At the ML-r2SCAN level, NbFe12Si3 (P4/mmm, #123) shows a plasmonic quality −ε1/ε2 at 633 nm of 0.07.

According to ML-r2SCAN, BaMg3Ag3Bi5 (P3, #143) has a plasmonic quality −ε1/ε2 at 633 nm of 0.01.

According to ML-r2SCAN, ScAg8Bi2Pt3 (P-6m2) has a plasmonic quality −ε1/ε2 at 633 nm of 0.35.

According to ML-r2SCAN, Hf3Pd4As4 (Pm, #6) has a plasmonic quality −ε1/ε2 at 633 nm of 0.00.

At the ML-r2SCAN level, Co4Nb3Al (Im-3m, #229) shows a plasmonic quality −ε1/ε2 at 633 nm of 0.00.

According to ML-r2SCAN, Y3Pt4Ga7 (C2/m) has a plasmonic quality −ε1/ε2 at 633 nm of 0.38.

According to ML-r2SCAN, Pt3Ga (I4/mmm, #139) has a plasmonic quality −ε1/ε2 at 633 nm of 0.03.

At the ML-r2SCAN level, Zn2Ni3Cu (P4/mmm, #123) shows a plasmonic quality −ε1/ε2 at 633 nm of 0.56.

According to ML-r2SCAN, Pt5As (C2/m, #12) has a plasmonic quality −ε1/ε2 at 633 nm of 0.31.

At the ML-r2SCAN level, Mg4PdAg (P4/mmm, #123) shows a plasmonic quality −ε1/ε2 at 633 nm of 0.56.

At the ML-r2SCAN level, Hf4Nb2CoPt3 (Immm, #71) shows a plasmonic quality −ε1/ε2 at 633 nm of 0.09.

At the ML-r2SCAN level, Zr5WMo6 (Immm, #71) shows a plasmonic quality −ε1/ε2 at 633 nm of 0.21.

According to ML-r2SCAN, ScZrCS (P6_3mc, #186) has a plasmonic quality −ε1/ε2 at 633 nm of 0.00.

At the ML-r2SCAN level, La2AgPb4 (P-4m2, #115) shows a plasmonic quality −ε1/ε2 at 633 nm of 0.10.

According to ML-r2SCAN, Sc2Mn2Ga12CoSnPd4 (R-3m) has a plasmonic quality −ε1/ε2 at 633 nm of 0.04.

According to ML-r2SCAN, La2RuAu3Al4 (P4/m, #83) has a plasmonic quality −ε1/ε2 at 633 nm of 0.15.

According to ML-r2SCAN, Pd9CuGa2 (P4/mmm) has a plasmonic quality −ε1/ε2 at 633 nm of 0.42.

According to ML-r2SCAN, MgRh4Ni4 (P2/m, #10) has a plasmonic quality −ε1/ε2 at 633 nm of 0.63.

According to ML-r2SCAN, Pt4V3Ga2 (P-6c2, #188) has a plasmonic quality −ε1/ε2 at 633 nm of 0.01.

According to ML-r2SCAN, Ti8IrZn3 (P4/mmm, #123) has a plasmonic quality −ε1/ε2 at 633 nm of 0.03.

At the ML-r2SCAN level, GeMgGaMn (F-43m, #216) shows a plasmonic quality −ε1/ε2 at 633 nm of 0.11.

According to ML-r2SCAN, Lu2PtGe6 (P-42c) has a plasmonic quality −ε1/ε2 at 633 nm of 0.12.

According to ML-r2SCAN, Ho2NiIn3 (Pmm2, #25) has a plasmonic quality −ε1/ε2 at 633 nm of 0.12.

According to ML-r2SCAN, SrIn2Sn8 (C2/m, #12) has a plasmonic quality −ε1/ε2 at 633 nm of 0.76.

According to ML-r2SCAN, LaYNiAu (Amm2, #38) has a plasmonic quality −ε1/ε2 at 633 nm of 0.20.

According to ML-r2SCAN, Zr4Pb3C2 (P63/mmc) has a plasmonic quality −ε1/ε2 at 633 nm of 0.04.

At the ML-r2SCAN level, TiAg2Zn4 (Cmmm, #65) shows a plasmonic quality −ε1/ε2 at 633 nm of 0.28.

According to ML-r2SCAN, Y2Au5Si (Cmcm, #63) has a plasmonic quality −ε1/ε2 at 633 nm of 0.44.

At the ML-r2SCAN level, Sr8Ag3Sn20Pt2 (R-3m, #166) shows a plasmonic quality −ε1/ε2 at 633 nm of 0.50.

According to ML-r2SCAN, TaY2 (P6_3/mmc, #194) has a plasmonic quality −ε1/ε2 at 633 nm of 0.06.

At the ML-r2SCAN level, AgCo3 (Cmmm) shows a plasmonic quality −ε1/ε2 at 633 nm of 0.66.

At the ML-r2SCAN level, SbY3Co2 (P4/mmm, #123) shows a plasmonic quality −ε1/ε2 at 633 nm of 0.01.